# Properties predicted by machine learning for known or invented materials (not simulated directly)

When IrCoLaP2 (I-4m2, tetragonal) is calculated with ML-DFT-r2SCAN, the root-mean-square Fermi velocity is 4.0 ×10⁵ m/s.
When NiCo (Pmma, orthorhombic) is calculated with ML-DFT-r2SCAN, the root-mean-square Fermi velocity is 5.1 ×10⁵ m/s.
When Zn14YSi (Amm2, orthorhombic) is calculated with ML-DFT-r2SCAN, the root-mean-square Fermi velocity is 7.9 ×10⁵ m/s.
When ZrNiZn2 (P4/mmm) is calculated with ML-DFT-r2SCAN, the root-mean-square Fermi velocity is 4.6 ×10⁵ m/s.
When AlNi4La2Ge3 (P-4m2, tetragonal) is calculated with ML-DFT-r2SCAN, the root-mean-square Fermi velocity is 3.9 ×10⁵ m/s.
We ran ML-DFT-r2SCAN on Ba3Mn7Ge2Te4 (P1) and found that its root-mean-square Fermi velocity is 1.7 ×10⁵ m/s.
We ran ML-DFT-r2SCAN on GaAgScY (Pc, monoclinic) and found that its root-mean-square Fermi velocity is 2.9 ×10⁵ m/s.
When Sc5AlZn4 (P4/mmm) is calculated with ML-DFT-r2SCAN, the root-mean-square Fermi velocity is 3.8 ×10⁵ m/s.